Surrogate-model predictions

Crystal, Method, Remark, Interfacial work of separation [J/m²]
Pm-3m TiRe(111) on I4/mmm Ba4Sb2O(001), ML-predicted r2SCAN+rVV10, this method failed a lab check: work of separation, 1.7
Pm-3m ZrIr3(100) on P63/mmc GaSe(0001), ML-predicted r2SCAN+rVV10, this method failed a lab check: work of separation, 1.21
C15 NdPt2(110) with a fcc Ag(111) overlayer, ML-predicted r2SCAN+rVV10, -, 2.33
R-3m HgIn(10-14) on P6/mmm HfB2(0001), ML-predicted r2SCAN+rVV10, -, 2.98
cubic BaZrO3(100) with a trigonal La2O2Se(0001) overlayer, ML-predicted r2SCAN+rVV10, -, 1.27
cubic BeSe(110) with a rhombohedral RbLaO2(10-14) overlayer, ML-predicted r2SCAN+rVV10, -, 0.46
P63/mmc V2AlC(0001) on P-4m2 Si3Ge(110) [diamond structure (100)], ML-predicted r2SCAN+rVV10, this method failed a lab check: work of separation, 3.93
cubic Mo3Si(100) with a CsCl-type NdCd(110) overlayer, ML-predicted r2SCAN+rVV10, -, 2.92